Machine-learning estimates for known or invented materials (not calculations)

[ML-r²SCAN+rVV10] Zr–La–Ti–O glass (17.2 at.% Zr, 14.7 at.% La, 3.9 at.% Ti and 64.2 at.% O) (remark: a learned potential made the glass): mass density = 5.68 g/cc
[ML-r²SCAN+rVV10] amorphous Au71B29 oxide (remark: a learned potential made the glass): mass density = 7.22 g/cc
[ML-r²SCAN+rVV10] amorphous Zr74Nb13Cu13 oxide (remark: a learned potential made the glass): mass density = 5.46 g/cc
[ML-r²SCAN+rVV10] Ta–Ba–Ti–Ge–O glass (13.7 at.% Ta, 9.2 at.% Ba, 6.1 at.% Ti, 5.1 at.% Ge and 65.9 at.% O) (remark: a learned potential made the glass): mass density = 6.05 g/cc
[ML-r2SCAN] FeCoB glass (atomic ratio Fe:Co:B = 87:7:6) (remark: a learned potential made the glass): mass density = 7.63 g/cc
[ML-r2SCAN] amorphous Fe38P30B32 (remark: a learned potential made the glass): mass density = 5.55 g/cc
[ML-r2SCAN] MoTaN glass (atomic ratio Mo:Ta:N = 45:43:12) (remark: a learned potential made the glass): mass density = 12.93 g/cc
[ML-r2SCAN] amorphous Ca63B24Te13 (remark: a learned potential made the glass): mass density = 2.28 g/cc